Ta₂Ti₂Te₆PdRh (space group P-4)
functional: ML-DFT-r2SCAN
plasma frequency: 1.26 eV

Sc4RuAl (space group F-43m)
functional: ML-DFT-r2SCAN
plasma frequency: 1.23 eV

CaNi₄C (space group P6/mmm)
functional: ML-r2SCAN, from the Fermi surface
mean plasma frequency: 2.80 eV

Be₅Nb₃Si₂Au₂₄C₄ (space group Fmm2)
functional: ML-DFT-r2SCAN
plasma energy in r2SCAN: 3.56 eV

Ca₃BiPd₄Pt₄ (space group R3m)
functional: ML-DFT-r2SCAN
plasma frequency: 3.11 eV

AgO₂ (space group P-3m1)
functional: ML-r2SCAN, from the Fermi surface
mean plasma frequency: 3.20 eV

Pt₅Ga₂Si₈ (space group I4/m)
functional: ML-DFT-r2SCAN
plasma frequency: 3.51 eV

La₂Fe₄RuSn₃ (space group P-4m2)
functional: ML-DFT-r2SCAN
plasma frequency: 1.74 eV

MnPt₅Al (space group P-1)
functional: ML-DFT-r2SCAN
plasma frequency: 3.48 eV

ZnVSF₅ (space group P4/mmm)
functional: ML-DFT-r2SCAN
plasma frequency: 1.93 eV

ScZnAl (space group Pccm)
functional: ML-DFT-r2SCAN
plasma frequency: 4.14 eV

Ga3NiTe7Pd15 (space group P-42m)
functional: ML-r2SCAN+rVV10
plasma frequency: 2.78 eV